# Neural-network predictions

[ML-r2SCAN] SrSN3 (space group C2/m): vibrational free energy F_vib at T = 200 K = 66.6 meV atom⁻¹
[ML-r²SCAN+rVV10 with HSE06 band edges] cubic RbF(100) on a wurtz-stannite AgCd2GaS4(100) substrate: barrier height for electrons going from AgCd2GaS4 to RbF = 2.96 eV